# Properties predicted by machine learning for materials that may not exist

Within ML-r²SCAN+rVV10, Al2Te2Se in Cc is found to have an elastic stiffness constant C66 of 17.8 GPa.
HfMnCr6Ga6Cu3 in Imm2 was studied in ML-r2SCAN, where its cell volume per atom equals 14.6 A^3/atom.
Rb4Cd2As7O8 in P-1 was studied in ML-r²SCAN+rVV10 shifted to the HSE06 gap, where its long-wavelength limit of the optical refractive index n∞ equals 2.02.
Within ML-r²SCAN+rVV10, rhombohedral TaSnS in R3m is found to have an ε′(633 nm) of 1.2.
cubic Y3CaO in Pm-3m was studied in ML-r2SCAN, where its F_vib(100 K) equals 26.0 meV atom⁻¹.
monoclinic Zn4V2O9 in P21 was studied in ML-r²SCAN+U shifted to the HSE06 gap, where its long-wavelength limit of the optical refractive index n∞ equals 2.04.
Within ML-r²SCAN+U+rVV10, trigonal Mn2GeCl6 in P-31m is found to have an energy separation to the next conduction band of the same spin of 0.03 eV.
monoclinic Ti4RhPt3 in Pm was studied in ML-r2SCAN, where its elastic stiffness constant C13 equals 145 GPa.
monoclinic Nb8Tl2Ag7O28 in C2/m was studied in ML-r2SCAN, where its ρ0λ product equals 104 ×10⁻¹⁶ Ω m².
rhombohedral Mg5Ta2Al4Pd5 in R3 was studied in ML-r2SCAN, where its luminous transmittance T_lum for a 10 nm thin film equals 20.5 %.
cubic Rb2TlInF6 in Fm-3m was studied in ML-r2SCAN, where its density-of-states mass of conduction electrons equals 1.58 m₀.
Within ML-r2SCAN, orthorhombic Lu3Ti2In3GaRh4 in Imm2 is found to have a ρ0λ product of 24.8 ×10⁻¹⁶ Ω m².
orthorhombic MgTi2N3 in Immm was studied in ML-r2SCAN, where its λ_dip (reflectance) equals 647 nm.
tetragonal MgFePdPt in I-4m2 was studied in ML-r2SCAN, where its interband ε2 at 2 eV equals 19.8.
MnPd3Cu4 in I4/mmm was studied in ML-r2SCAN, where its formation energy with SOC equals -0.20 eV per atom.
Within ML-r2SCAN, orthorhombic Au3Ga2 in Pnma is found to have a Fermi-level density of states g(EF) in the presence of SOC of 0.258 per eV per atom.
trigonal Sn5Ge4 in P-3m1 was studied in ML-r2SCAN, where its elastic stiffness constant C12 equals 32 GPa.
trigonal lanthanum(III) oxide (La2O3) in P-3m1 was studied in ML-r2SCAN, where its h⁺ polaron eff. mass equals 3.8 m₀.
YPt3 deposited on InGaP2(001) was studied in ML-r²SCAN with HSE06 band edges (remark: this method failed a lab check), where its hole Schottky barrier equals 0.94 eV.
Within ML-r2SCAN, monoclinic Ca5Zn4 in C2/m is found to have a minimum plasma frequency of 3.02 eV.
Within ML-r²SCAN+rVV10, trigonal MgHfSe3 in P-31m is found to have an elastic stiffness constant C11 of 116 GPa.
Within ML-r2SCAN, monoclinic CsLaCdO3 in P21/m is found to have an average phonon frequency of 215 cm⁻¹.
Within ML-r2SCAN, orthorhombic Ca3MgIr6Sb4 in Imm2 is found to have an interband ε2 at 1 eV of 28.6.
LiFeCrF6 in P321 was studied in ML-r²SCAN+U, where its elastic anisotropy index Aᵁ equals 0.268.
Within ML-r2SCAN, tetragonal CaCu6N2 in P4/mmm is found to have a reflectivity (633 nm) of 43.8 %.
La2RhZnBi in P4/mmm was studied in ML-r²SCAN+rVV10, where its elastic modulus equals 79 GPa.
Within ML-HSE06, Pb3WO6 in P21/c is found to have an estimated min. direct gap of 3.23 eV.
monoclinic Tl2Ag2ThS4 in C2/m was studied in ML-r²SCAN shifted to the HSE06 gap + SOC, where its long-wavelength limit of the optical refractive index n∞ equals 2.80.
the Cu3Au(111)/TaN-ended Ta2N(10−11) interface was studied in ML-r²SCAN+rVV10 (remark: this method failed a lab check), where its wetting angle equals 58 deg.
Within ML-HSE06, RbCoGaF6 in C2/m is found to have an estimated min. direct gap of 4.93 eV.
Within ML-r²SCAN+rVV10, orthorhombic Cu2SnTe3(010) deposited on cubic ScN(100) is found to have a dipole-induced potential shift at the interface of 0.91 eV.
orthorhombic TlPrMo2O8 in Pbcn was studied in ML-r²SCAN shifted to the HSE06 gap, where its refractive index nc at 589 nm equals 2.09.